Hf₂Mo₂O₇ in No. 12
functional: ML-HSE06
electronic permittivity: 4.43

MgBiAsS in R3m
functional: ML-r2SCAN
electronic permittivity: 12.1

In₂(TeO₃)₃ in No. 62, (001) surface
functional: ML-r2SCAN
surface energy: 0.48 J/m²

RhO₂ deposited on CdS(000-1)
functional: ML-r2SCAN
interface energy: -0.10 J/m²

Mn₃V₅O₁₅ in No. 7
functional: ML-r2SCAN
energy of formation: -2.43 eV per atom

Al₂O₃(0001) (R-3c)/N(100) (Fd-3m)
functional: ML-r²SCAN+rVV10 with HSE06 band edges
valence offset (film less substrate): 1.14 eV

GaAlAs₂ in No. 122, interchange of one Al atom and one Ga atom, charge: 0
functional: ML-r²SCAN+rVV10
energy to exchange two nearby atoms: 0.05 eV

Ba6N2S3 in C2/m, (113) surface
functional: ML-r2SCAN
surface energy: 0.34 J/m²

CuNb₂S₆ in No. 12, (100) surface
functional: an ML model of the study of adsorption in HSE06+D4 (starting from r²SCAN+rVV10's structures)
adsorption energy of O by HSE06+D4: 1.93 eV

Rh₅Pt₃ in No. 65, (010) surface
functional: ML-r2SCAN
work function: 5.20 eV

I4/m Hf5Te4(110) on P-3m1 CaZn2As2(0001), fit 2
functional: ML-r²SCAN+rVV10 with HSE06 band edges
remark: this method failed a lab check
electron barrier: 0.74 eV

a-Ga₀.₃₉Sn₀.₃₅In₀.₂₆O₁.₆₇
functional: ML-r²SCAN+rVV10
remark: a learned potential made the glass
Young's modulus: 121 GPa

a-Si₀.₇₁La₀.₂₉O₁.₈₅₅
functional: ML-r²SCAN+rVV10
remark: a learned potential made the glass
formation energy: -3.22 eV/atom

Ru₄Si₃(010) (Pnma) deposited on YNbO₄(010) (C2/c)
functional: ML-r²SCAN+rVV10 with HSE06 band edges
remark: this method failed a lab check
electron barrier: 0.75 eV

CuMgCoO4 in Imma
functional: ML-r²SCAN+U
remark: without LO-TO splitting
top optical phonon: 680 cm⁻¹

Na₂Se₃ in No. 36, evaluated at temperature T = 300 K
functional: ML-r²SCAN+rVV10
isotopically pure lattice thermal conductivity: 0.92 W/(m K)

Mo₀.₇₃Ti₀.₁₇In₀.₁ metallic glass
functional: ML-r2SCAN
remark: a learned potential made the glass; the modulus is about 15% above a fully relaxed glass's
Young's modulus: 132 GPa

Ra₂Ca(BO₃)₂ in No. 12, interchange of one B atom and one Ca atom, charge: 0
functional: ML-r2SCAN
energy to exchange two nearby atoms: 3.99 eV

a-Zr₀.₅₁Nb₀.₄₉O₂.₂₄₅
functional: ML-r²SCAN+rVV10
remark: a learned potential made the glass
formation energy: -3.24 eV/atom

Al₃Sc(111) on top of C-terminated Ti₃AlC(001) (antiperovskite structure)
functional: ML-r²SCAN+rVV10
remark: this method failed a lab check
work of separation: 2.67 J/m²

SrYb3Zr4B8O24 in R-3, (01-12) surface
functional: an ML model of the study of adsorption in HSE06+D4 (starting from r²SCAN's structures)
adsorption energy of CO by HSE06+D4: -1.22 eV

IrSn₂ deposited on InGaP₂(110)
functional: ML-r2SCAN
interface energy: 0.85 J/m²

Y₂CdTe₄ in No. 227
functional: ML-HSE06
electronic permittivity: 7.48

FeTaO₄ in No. 12, (100) surface, from the bulk band edges
functional: ML-r²SCAN+U
ionization potential: 9.29 eV

Pr2Y6Rh6S12O9 in P-1
functional: ML-r2SCAN
hole mass: 1.93 m_e

NiSb(10-10) (P6₃/mmc) deposited on SiO₂(001) (I-42d)
functional: ML-r²SCAN+rVV10 with HSE06 band edges
remark: this method failed a lab check
electron barrier: 3.53 eV

bilayer PdS₂
functional: ML-r²SCAN+rVV10
remark: this method failed a lab check
work of separation: 0.400 J/m²

KHfAsPdS3 in P-4m2
functional: ML-r2SCAN
predicted band gap: 0.00 eV

Na₁₆GaY₁₅Te₈Se₂₄ in No. 1
functional: ML-HSEsol
predicted band gap: 2.13 eV

Ir(001) on top of NiSi(011) (MnP structure)
functional: ML-r²SCAN+rVV10
remark: this method failed a lab check
work of separation: 4.73 J/m²

Bi₂AsSe₂ in No. 12
functional: ML-r²SCAN and r²SCAN+rVV10
static permittivity: 42.0

Ba₉Mg₂Al₆Sn₁₂ in No. 62, neutral missing Ba atom, Ba-rich conditions
functional: ML-r2SCAN
defect formation energy: 2.64 eV